Estimates for ideal, clean interfaces

[ML-r2SCAN+rVV10] Fd-3m LaRu2(111) on Pm-3m TiIr3(111): ideal work of separation (W_sep) = 3.79 J m⁻²
[ML-r2SCAN+rVV10] VIr₃ (110) covered by TbMg (111): ideal work of separation (W_sep) = 4.19 J m⁻²
[ML-r2SCAN+rVV10] LiBr (110) covered by AgCuS (010): ideal work of separation (W_sep) = 0.41 J m⁻²
[ML-r2SCAN+rVV10] Cs₂Se₃ (110) covered by NiGe (011) (remark: this method failed a lab check: work of separation): ideal work of separation (W_sep) = 0.64 J m⁻²
[ML-r2SCAN+rVV10] Pt₂Ge (112̄1) covered by LaMg (111): ideal work of separation (W_sep) = 3.46 J m⁻²
[ML-r2SCAN+rVV10] triclinic HfZrO₄ (001) [baddeleyite (001)] covered by Y₃Ge₅ (010) (remark: this method failed a lab check: work of separation): ideal work of separation (W_sep) = 1.32 J m⁻²
[ML-r2SCAN+rVV10] Hf₃Te₂ (001) covered by MoC (101̄1): ideal work of separation (W_sep) = 1.21 J m⁻²
[ML-r2SCAN+rVV10] AlP (111)A covered by KHoS₂ (0001): ideal work of separation (W_sep) = 0.34 J m⁻²
[ML-r2SCAN+rVV10] 4H SiC (101̄0) covered by YbHg (111) (remark: this method failed a lab check: work of separation): ideal work of separation (W_sep) = 2.4 J m⁻²
[ML-r2SCAN+rVV10] Ba₂In₂O₅ (100) covered by PbSe (100): ideal work of separation (W_sep) = 1.15 J m⁻²
[ML-r2SCAN+rVV10] SrCN₂ (112̄0) covered by CoPt (100) (remark: this method failed a lab check: work of separation): ideal work of separation (W_sep) = 1.02 J m⁻²
[ML-r2SCAN+rVV10] Cu₃Au (110) covered by Ni₅Ge₃ (100): ideal work of separation (W_sep) = 3.09 J m⁻²
[ML-r2SCAN+rVV10] TcP₃ (100) covered by Ti₅Al₂C₃ (0001) (remark: this method failed a lab check: work of separation): ideal work of separation (W_sep) = 4.95 J m⁻²
[ML-r2SCAN+rVV10] ZnTe (110) covered by ThTe (110) (remark: this method failed a lab check: work of separation): ideal work of separation (W_sep) = 0.87 J m⁻²
[ML-r2SCAN+rVV10] CaCd₂Sb₂ (0001) covered by HfIr₃ (100) (remark: this method failed a lab check: work of separation): ideal work of separation (W_sep) = 2.79 J m⁻²
[ML-r2SCAN+rVV10] Rb₂Te (110) covered by Hf₂N₂S (011̄1): ideal work of separation (W_sep) = 0.38 J m⁻²
[ML-r2SCAN+rVV10] Pmmn RuB2(001) on P63/mmc Re(10-10): ideal work of separation (W_sep) = 6.34 J m⁻²
[ML-r2SCAN+rVV10] Si₂N₂O (110) covered by t-HfO₂ (100): ideal work of separation (W_sep) = 2.64 J m⁻²
[ML-r2SCAN+rVV10] HfB₁₂ (100) covered by ZrMo₂ (110): ideal work of separation (W_sep) = 5.22 J m⁻²
[ML-r2SCAN+rVV10] Ba₂ZrO₄ (001) covered by RuAl (110) (remark: this method failed a lab check: work of separation): ideal work of separation (W_sep) = 1.08 J m⁻²
[ML-r2SCAN+rVV10] R-3m PdCoO2(01-15) on P63/mmc Hf3Al3C5(0001): ideal work of separation (W_sep) = 3.69 J m⁻²
[ML-r2SCAN+rVV10] SrF₂ (110) covered by Co₂FeSi (110) (remark: this method failed a lab check: work of separation): ideal work of separation (W_sep) = 0.98 J m⁻²
[ML-r2SCAN+rVV10] P-6m2 WN(10-12) on I-4 Zr3Te(100): ideal work of separation (W_sep) = 3.82 J m⁻²
[ML-r2SCAN+rVV10] Pd (100) covered by Ru₅Si₃ (100): ideal work of separation (W_sep) = 4.19 J m⁻²
[ML-r2SCAN+rVV10] NiS (101̄1) covered by TaSb₂ (201̄): ideal work of separation (W_sep) = 1.24 J m⁻²
[ML-r2SCAN+rVV10] KBr (100) covered by CdTe (100): ideal work of separation (W_sep) = 0.31 J m⁻²
[ML-r2SCAN+rVV10] body-centered cubic W (100) covered by ZrW₂ (111): ideal work of separation (W_sep) = 5.71 J m⁻²
[ML-r2SCAN+rVV10] BaZnO₂ (101̄0) covered by CoGa (111) (remark: this method failed a lab check: work of separation): ideal work of separation (W_sep) = 1.9 J m⁻²
[ML-r2SCAN+rVV10] ZnGeN₂ (010) covered by LaZn (100) (remark: this method failed a lab check: work of separation): ideal work of separation (W_sep) = 3.11 J m⁻²
[ML-r2SCAN+rVV10] P63mc AlN(0001)B on Fm-3m CsH(100): ideal work of separation (W_sep) = 1.4 J m⁻²
[ML-r2SCAN+rVV10] SrSnO₃ (001) covered by CoAl (110) (remark: this method failed a lab check: a work of adhesion's change between two substrates): separation work = 2.42 J m⁻²
[ML-r2SCAN+rVV10] 4H SiC(10-10) on R-3 CaSnF6(01-12): ideal work of separation (W_sep) = 2.66 J m⁻²